Calculated results with some random noise added

{"formula": "diamond cubic Si", "sg": "Fd-3m", "case": "Sn on Si's site next to interstitial Fe", "xc": "approximate DFT-HSE06", "binding energy (positive if they attract) (between neutral defects) [eV]": 0.03}
{"formula": "m-hafnium oxide", "case": "Mg-Li pair (Mg_Hf–Li_i)", "xc": "approximate DFT-HSE06", "remark": "at or just beyond a band edge in HSE06", "transition level above valence band (-1/-2) [eV]": 6.2}
{"formula": "SiC (silicon carbide)", "sg": "P63mc", "case": "diffusion of Si-site Bi via Si vacancies, 4H, singly positive, unpaired electrons: 2", "xc": "approximate DFT-r2SCAN", "migration barrier (within the (0 0 1) plane) [eV]": 7.02}
{"formula": "GaAs (gallium arsenide)", "case": "S-Te pair (S_As–Te_As)", "xc": "approximate DFT-HSE06", "remark": "the host may rearrange around S_As–Te_As(0)", "transition level above valence band (+2/0) [eV]": 0.69}
{"formula": "beta-gallium oxide", "sg": "C2/m", "case": "Fe-S pair (Fe_Ga–S_O)", "xc": "approximate DFT-HSE06", "binding energy (positive if they attract) (Fermi level at mid-gap) [eV]": 0.05}
{"formula": "wurtzite GaN", "sg": "P63mc", "case": "Cd on Ga's site next to Cd on Ga's site", "xc": "approximate DFT-HSE06", "transition level above valence band (-1/-2) [eV]": 1.12}
{"formula": "baddeleyite (zirconia)", "case": "Al-Sr pair (Al_Zr–Sr_Zr)", "xc": "approximate DFT-HSE06", "remark": "the host may rearrange around Al_Zr–Sr_Zr(-1); the host may rearrange around Sr_Zr(0)", "binding energy (positive if they attract) (Al_Zr(-1) + Sr_Zr(0) → Al_Zr–Sr_Zr(-1)) [eV]": 1.82}
{"formula": "2H-tungsten disulfide", "sg": "P63/mmc", "case": "N-N pair (N_S–N_S)", "xc": "approximate DFT-HSE06", "remark": "N_S–N_S(-1) has its parts in two layers", "binding energy (positive if they attract) (N_S(-1) + N_S(0) → N_S–N_S(-1)) [eV]": -0.6}